The following values are all machine-learning estimates of the named functional's results, rather than calculations or measurements. Some random noise has been added.

For a system consisting of Ni on Ti's site next to interstitial Fe in rutile TiO2 (P42/mnm), the ML-predicted HSE06 binding energy (positive if they attract) (between neutral defects) is 3.1 eV.
Applied to substitutional P next to the Na interstitial in α-Ge, ML-predicted HSE06 gives the binding energy (positive if they attract) (between neutral defects) as 0.8 eV.
Here the interfacial work of separation for the La(001)/GaN(11$\bar{2}$0) interface with S impurities at 2.6e14 cm⁻² (remark: this method failed its lab check) is given by ML-predicted r²SCAN+rVV10 as 2.7 J m-2.
Note on a pair made of substitutional lanthanum on the silicon site and substitutional arsenic on the silicon site in zinc-blende SiGe (ordered alloy phase): binding energy (positive if they attract) (between neutral defects) with ML-predicted HSE06 is 1.7 eV.
This section concerns fluorine on a lattice site neighboring a vanadium interstitial defect in diamond-cubic germanium (Fd-3m, no. 227), whose Eb (positive if bound) for neutral defects in ML-predicted HSE06 is 2.2 eV.
Q: What is the ML-predicted HSE06 association energy for neutral pair from neutral constituents (isolated defects minus complex) for the complex formed by substitutional Ti and substitutional Ga in Ge? A: -0.1 eV.
At the ML-predicted HSE06 level, the binding energy of the complex for neutral pair from neutral constituents (positive means attraction) for the Al–In complex (Al_Si–In_Ge) in zincblende SiGe (atomically ordered alloy) is 0.4 eV.
With the ML-predicted HSE06 functional, the binding energy E<sub>b</sub> (positive means attraction) for neutral pair from neutral constituents for the nickel–ruthenium complex (Ni<sub>i</sub>–Ru<sub>i</sub>) in cassiterite (SnO<sub>2</sub>) works out to 0.1 eV.
